Learned estimates of DFT results for known or invented materials

Task: estimate the ML-HSE06+SOC result for In0.5Ga0.5As0.8125P0.1875/MgS0.25Se0.75 on InP(001) (remark: this method failed a lab check).
Answer: valence-band edge of the first layer above that of the second layer 1.85 eV

Task: estimate the ML-r2SCAN+rVV10 result for amorphous Zn50Si19Mg17W14 oxide (remark: a learned potential made the glass).
Answer: density (d) 4.91 g/cm3

Q: What does ML-r2SCAN+rVV10 give for Au2Tl2P2Se6 (C2/m, No. 12) (remark: without LO-TO splitting)?
A: The ω_max(Γ) is 481 cm^-1.

Q: What does ML-r2SCAN give for Ag3SCl (R3, No. 146)?
A: The modulus of rigidity is 8.1 GPa.

Task: estimate the ML-r2SCAN with HSE06 band edges result for a bismuth antisite on the indium site in BiInBa2S5 (Imma, No. 74) (in the growth environment that most promotes this defect) (remark: further charges may be stable).
Answer: formation energy for E_F in the middle of the band gap 0.07 eV

Q: What does ML-r2SCAN+rVV10 with HSE06 band edges give for I4/mmm Ba2ZnN2(110) on Ia-3 Dy2O3(110) (remark: 4f levels left out)?
A: The valence-band edge of the film above that of the substrate is 2.24 eV.

Q: What does ML-HSE06 give for C6H12CuN2O4 (P21/c)?
A: The predicted band gap is 4.21 eV.

Q: What does ML-r2SCAN+U and HSE06 give for orthorhombic LaBO3?
A: The static dielectric constant κ is 14.0.

Task: estimate the ML-r2SCAN+rVV10 result for MgSrBaS3 (Pnma, No. 62).
Answer: incompressibility 49.0 GPa

Q: What does ML-r2SCAN+rVV10 give for the P-6m2 GaSe(0001)/Pnma GeSe(100) interface (remark: this method failed a lab check)?
A: The W_sep is 0.29 J/m².

Q: What does ML-r2SCAN+rVV10 with HSE06 band edges give for Pm-3m BaZrO3(100) contacted by C2/m Nb2Se(001) (remark: this method failed a lab check)?
A: The barrier height Φ_Bn is 1.14 eV.

Task: estimate the ML model of a dielectric-dependent hybrid+SOC result for the β-Al0.5In0.5GaO3–β-AlGaO3 heterointerface grown on β-Al0.5In0.25Ga1.25O3(−201) (remark: this method failed a lab check).
Answer: valence-band edge of the first layer above that of the second layer 0.54 eV